Output of a DFT surrogate (not simulated directly).

Formula  Symmetry  Case  Theory  Specific surface energy [J/m2]
cubic Mn₃VSi₆Ru₁₄  Im3̄m  (211) face  ML-r2SCAN meta-GGA  2.61